Formula & Symmetry & Theory & Poisson's ratio \\
\hline
ScSnP$_{2}$ & P$\bar{6}$2m & ML-r2SCAN+rVV10 & 0.29 \\
Rh$_{2}$PdAg$_{3}$ & P4/mmm & ML-r²SCAN & 0.35 \\
LiSrCaMg$_{2}$AlN$_{4}$ & P2$_{1}$/m & ML-r²SCAN & 0.21 \\
ZnFe$_{2}$SnAu$_{2}$O$_{4}$ & P4/nmm & ML-r²SCAN & 0.38 \\
LaMgAuAg & C2/m & ML-r²SCAN & 0.35 \\
Sc$_{2}$AgZn$_{2}$ & Cmmm & ML-r²SCAN & 0.30 \\
PuHf4ZrTe8 & P2/m & ML-r2SCAN+rVV10 & 0.24 \\
Pt$_{2}$PdGa & I4/mmm & ML-r²SCAN & 0.38 \\
La$_{10}$Ga$_{2}$Ag$_{7}$Pd & P4/mmm & ML-r²SCAN & 0.36 \\
TiHfAs2 & Pmna & ML-r²SCAN & 0.25 \\
Ba$_{2}$CaAsP & Cmc2$_{1}$ & ML-r2SCAN+rVV10 & 0.28 \\
AgRu(PO4)2 & C2/m & ML-r²SCAN & 0.24 \\
CsGd$_{2}$Ag$_{3}$Se$_{5}$ & P$\bar{4}$2$_{1}$m & ML-r2SCAN+rVV10 & 0.29 \\
Li$_{2}$Ag$_{5}$Cd & Pbam & ML-r²SCAN & 0.36 \\
Ba2Sr2Sc2Mn2S2O7 & Pbcm & ML-r²SCAN & 0.27 \\
YSc$_{5}$Zn$_{9}$Pt$_{18}$ & Pmm2 & ML-r²SCAN & 0.34 \\
ScMgCuSn & P3m1 & ML-r²SCAN & 0.27 \\
Ca$_{4}$As$_{3}$Si & Pmm2 & ML-r²SCAN & 0.23 \\
LaAuTl$_{2}$ & Cmcm & ML-r²SCAN & 0.37 \\
Cu$_{8}$As$_{3}$Se & Pmma & ML-r²SCAN & 0.36 \\
Si$_{2}$H$_{10}$I$_{10}$N$_{2}$Np$_{2}$ & C2/c & ML-r2SCAN+rVV10 & 0.32 \\
HfFePd$_{2}$ & Amm2 & ML-r²SCAN & 0.33 \\
V$_{3}$Ag$_{2}$Zn$_{4}$ & C2/m & ML-r²SCAN & 0.31 \\
Hf$_{5}$Ta$_{2}$Zn$_{4}$C$_{9}$N & P1 & ML-r²SCAN & 0.23 \\